Machine-learning estimates for materials that may not exist

ML-r2SCAN with HSE06's shift gives a-Ga33Ge9Te54Se4 (remark: a learned potential made the glass; this method failed a lab check) a predicted band gap energy by the Tauc method of 0.87 eV.
ML-r2SCAN with HSE06's shift gives amorphous 32.8La2O3-23.4Al2O3-43.8HfO2 (mol%) (remark: a learned potential made the glass; this method failed a lab check) a predicted band gap energy by the Tauc method of 5.62 eV.
ML-r2SCAN meta-GGA predicts that Ga10 La2 Ni1 (space group No. 139) has a bulk modulus of 83 GPa.
ML-r2SCAN meta-GGA gives the CuHf/a-Al2O3 interface, with 2 interfacial O atoms per nm² (remark: a learned potential made the glass; this method failed a lab check) an effective work function (EWF) of 3.76 eV.
ML-r2SCAN meta-GGA predicts that Al2 Au1 Mg1 Pt1 (space group No. 129) has an enthalpy of formation of -0.70 eV atom⁻¹.
ML-r2SCAN meta-GGA gives the (113) surface of Ta2VN5 (space group C2/m) (from the bulk band edges) an ionisation energy of 5.93 eV.
ML-r2SCAN and r2SCAN+rVV10 gives As3 Be1 Cs1 (space group No. 36) a static relative permittivity of 9.5.
an ML model of the study of a defect (r2SCAN+rVV10, against HSE06's band edges) predicts that N_{O} in O1 Pb1 (space group No. 57) (remark: further charges may be stable) has an energy of formation of the defect with the Fermi energy at the gap centre, in the growth limit that favours it of 2.64 eV.